Machine-learning estimates, not calculations

[ML-predicted r²SCAN] Ge (space group Fd-3m), Si migration by the interstitial mechanism, diamond-cubic, charge 0: migration barrier = 0.67 eV
[estimated r²SCAN] hexagonal SiC (space group No. 186), migration of the calcium interstitial, 4H, doubly positive: migration barrier = 2.26 eV
[ML-HSE06] tetragonal TiO2 (space group No. 141), migration of the cobalt interstitial, anatase, net charge 0: migration barrier = 0.68 eV
[ML-predicted r²SCAN] cubic GaSb (space group No. 216), V_Ga-mediated Ta_Ga diffusion, zinc-blende, singly negative: migration barrier = 1.88 eV
[ML-estimated HSE06] Al2O3 (space group C2/m), S migration by the vacancy mechanism, θ-phase, on O's site, paired with a vacancy of O, charge -2: migration barrier = 4.69 eV
[surrogate r²SCAN] cubic GaP (space group No. 216), migration of the vanadium interstitial, zinc-blende, doubly positive: migration barrier = 1.46 eV
[ML-estimated HSE06] ZnSe (space group F-43m), Pt migration by the interstitial mechanism, zinc-blende, charge +2: migration barrier = 0.72 eV
[ML-predicted r²SCAN] tetragonal ordered In0.5Ga0.5As (space group No. 115), migration of the platinum interstitial, ordered zinc-blende, doubly positive: migration barrier = 0.78 eV